Estimates, from a fitted model

# ML-estimated thermal conductivity λ [W/mK]; ML-estimated highest phonon frequency [cm⁻¹]
CeSbS2O: 0.9, 481
Y0.85Lu0.15As: 3.3, 213
Gd2Dy2Lu2Si6O21: 3.2, 1052
Pr3SrP3CO15: 1.7, 1342
Hf0.04Ru0.96O2: 22, 730
Rh2NaF7: 2.5, 602
NiZr4P6O24: 4.3, 1251
In3Ca24N19: 3.1, 601
RbCeH2S1.2Se0.8O9: 1.5, 1966
GaFeWO6: 4.9, 865
CaGeO8V2: 3.2, 976
PtYb2SrO6: 3.4, 673
Cu1.53Ni0.27Se (No. 225): 0.9, 244
Na2AgBi: 1.0, 194
Ag3In5O9: 6.9, 613
CSe3F22: 1.1, 1171